Calculated results with some random noise added

When Sr on the Hf sublattice directly beside the Sn-on-Hf substitution in m-HfO2 is calculated with approximate HSE06 (remark: the host may rearrange around Sn_Hf–Sr_Hf(+1); a lower state of Sn_Hf–Sr_Hf(+1) may be missing; the host may rearrange around Sr_Hf(+1)), the binding energy (positive if they attract) (Sn_Hf(0) + Sr_Hf(+1) → Sn_Hf–Sr_Hf(+1)) is 0.02 eV.